Surrogate-model predictions

Compound	Theory	Remark	Result
I-42d AgAlSe2(110) on C2/m Y2Si2O7(010)	ML-predicted r²SCAN+rVV10	-	work of separation (WoS) 0.95 J/m²
hexagonal FeSn(10-10) deposited on cubic GaN(110)	ML-predicted r²SCAN+rVV10	this method failed a lab check: work of separation	work of separation (WoS) 1.89 J/m²
monoclinic Ir₄Si₅(10-1) deposited on orthorhombic SrCaSi(100)	ML-predicted r²SCAN+rVV10	this method failed a lab check: work of separation	work of separation (WoS) 1.7 J/m²
Pm-3m TbHg(110) on Fdd2 Y3Ge5(001)	ML-predicted r²SCAN+rVV10	-	work of separation (WoS) 1.91 J/m²
Pmmn Cu3Ge(001) on Fm-3m NbN(100)	ML-predicted r²SCAN+rVV10	-	work of separation (WoS) 1.71 J/m²
cubic RuAl(110) deposited on orthorhombic Fe₃C(110)	ML-predicted r²SCAN+rVV10	-	work of separation (WoS) 3.91 J/m²
tetragonal RuO₂(101) deposited on hexagonal Tl(10-10)	ML-predicted r²SCAN+rVV10	-	work of separation (WoS) 1.09 J/m²
tetragonal CaGeN₂(100) deposited on orthorhombic BaI₂(101)	ML-predicted r²SCAN+rVV10	-	work of separation (WoS) 1.02 J/m²
cubic Nb₃Te(111) deposited on rhombohedral YI₃(0001)	ML-predicted r²SCAN+rVV10	this method failed a lab check: work of separation	work of separation (WoS) 0.78 J/m²
cubic LiGa(111) deposited on orthorhombic GeS(100)	ML-predicted r²SCAN+rVV10	this method failed a lab check: work of separation	work of separation (WoS) 0.75 J/m²
CuZn(110) bonded to PdSi(011) (MnP type)	ML-predicted r²SCAN+rVV10	this method has passed no lab check, and failed one on pairs that react	interfacial cleavage energy 2.32 J/m²
Al(001) bonded to Ta-terminated Ta₂AlC(0001) (211 MAX type)	ML-predicted r²SCAN+rVV10	this method has passed no lab check, and failed one on pairs that react	interfacial cleavage energy 4.31 J/m²
I4/mmm Ca2ZnN2(001) on F-43m ScNiSb(110)	ML-predicted r²SCAN+rVV10	-	work of separation (WoS) 1.19 J/m²
tetragonal MgF₂(110) deposited on rhombohedral RbLuO₂(0001)	ML-predicted r²SCAN+rVV10	-	work of separation (WoS) 0.26 J/m²
Pm-3m HoRh(111) on R-3m PtCoO2(0001)	ML-predicted r²SCAN+rVV10	-	work of separation (WoS) 5.07 J/m²
Ta(110) bonded to GaN(11−20) (wurtzite type)	ML-predicted r²SCAN+rVV10	this method failed its lab check	interfacial cleavage energy 3.2 J/m²
monoclinic NbSb₂(20-1) deposited on rhombohedral Sr₃V₂O₈(01-12)	ML-predicted r²SCAN+rVV10	this method failed a lab check: work of separation	work of separation (WoS) 0.64 J/m²
rhombohedral PdCoO₂(0001) deposited on orthorhombic ZrSi₂(001)	ML-predicted r²SCAN+rVV10	-	work of separation (WoS) 5.09 J/m²
P42/mnm ZnF2(101) on R-3m Sr3V2O8(0001)	ML-predicted r²SCAN+rVV10	-	work of separation (WoS) 0.88 J/m²
monoclinic Nb₆C₅(11-1) deposited on tetragonal Mo₂B(211)	ML-predicted r²SCAN+rVV10	-	work of separation (WoS) 4.02 J/m²
cubic Mo₃Si(110) deposited on orthorhombic Ag₂BaSnSe₄(001)	ML-predicted r²SCAN+rVV10	this method failed a lab check: work of separation	work of separation (WoS) 2.42 J/m²
cubic BaO(100) deposited on TiO₂(112) [I4₁/amd]	ML-predicted r²SCAN+rVV10	-	work of separation (WoS) 0.57 J/m²
cubic Al(111) deposited on cubic ZrRu(111)	ML-predicted r²SCAN+rVV10	-	work of separation (WoS) 4.52 J/m²
Pm-3m TmTl(111) on P-3m1 TiTe2(0001)	ML-predicted r²SCAN+rVV10	-	work of separation (WoS) 1.47 J/m²